Surrogate-model predictions

P42/mnm MgH2(110) on P-31m BaSb2O6(11-20) | surrogate r²SCAN+rVV10 | interfacial work of separation: 1.2 J/m^2
HfSiO4(100) on top of cubic CdSe(110) | surrogate r²SCAN+rVV10 | interfacial work of separation: 0.8 J/m^2
TeO3(0001) on top of RbNdS2(0001) | surrogate r²SCAN+rVV10 | interfacial work of separation: 0.8 J/m^2
ZnF2(100) on top of LaBr3(11-20) | surrogate r²SCAN+rVV10 | interfacial work of separation: 0.3 J/m^2
PbSe(111) on top of AlSb(111)B | surrogate r²SCAN+rVV10 | interfacial work of separation: 1 J/m^2
Pt3Sn(111) on Ga2O3(010) (β-gallia structure) | surrogate r²SCAN+rVV10 (remark: this method failed a lab check: a work of adhesion's change between two substrates) | interfacial work of separation: 1.7 J/m^2
CaO(001)/Cu(001) interface | surrogate r²SCAN+rVV10 (remark: this method failed a lab check: a work of adhesion's change between two substrates) | interfacial work of separation: 0.9 J/m^2
TaSb2(001) on top of TiH2(101) | surrogate r²SCAN+rVV10 | interfacial work of separation: 2.3 J/m^2
V2GaC(10-10) on top of V(110) | surrogate r²SCAN+rVV10 | interfacial work of separation: 4 J/m^2
Zn(10-10) on top of SrMg2N2(0001) | surrogate r²SCAN+rVV10 (remark: this method failed a lab check: work of separation) | interfacial work of separation: 1.1 J/m^2
P-4m2 AlGaAs2(001) [zincblende (100)] on Fm-3m CdF2(110) | surrogate r²SCAN+rVV10 | interfacial work of separation: 1.2 J/m^2
Ta2Si(112) on top of V6Si5(110) | surrogate r²SCAN+rVV10 | interfacial work of separation: 4.3 J/m^2
Fm-3m Au(110) on Im-3m Cr(111) | surrogate r²SCAN+rVV10 | interfacial work of separation: 3.6 J/m^2
cubic GaN(110) on top of ZnTe(100) | surrogate r²SCAN+rVV10 | interfacial work of separation: 1.1 J/m^2
Ir(001) on OsB2(110) (ruthenium diboride structure) | surrogate r²SCAN+rVV10 (remark: this method has passed no lab check, and failed one on pairs that react) | interfacial work of separation: 5 J/m^2
Zr5Al3C(10-10) on top of Cr3C2(001) | surrogate r²SCAN+rVV10 | interfacial work of separation: 4 J/m^2
I4/mcm W5Si3(110) on I4/mcm Nb5Si3(110) | surrogate r²SCAN+rVV10 | interfacial work of separation: 5.8 J/m^2
YCuO2(11-22) on top of MgO(100) | surrogate r²SCAN+rVV10 | interfacial work of separation: 1.1 J/m^2
La10Si8O3(10-10) on top of Ta2N(11-2-1) | surrogate r²SCAN+rVV10 | interfacial work of separation: 2.6 J/m^2
TiSi2(021) [Cmcm] on top of Au(110) | surrogate r²SCAN+rVV10 | interfacial work of separation: 2.6 J/m^2
P42/n Zr3Si(100) on Pm-3m TbMg(110) | surrogate r²SCAN+rVV10 | interfacial work of separation: 2.2 J/m^2
corundum-type Al2O3(11−20)/Ba(110) interface | surrogate r²SCAN+rVV10 (remark: this method failed a lab check: a work of adhesion's change between two substrates) | interfacial work of separation: 1.3 J/m^2
Ti3Ge(101) on top of trigonal GeO2(10-10) | surrogate r²SCAN+rVV10 (remark: this method failed a lab check: work of separation) | interfacial work of separation: 3.6 J/m^2
Nb3Sn(110) on top of Ti2GaC(10-10) | surrogate r²SCAN+rVV10 | interfacial work of separation: 3.5 J/m^2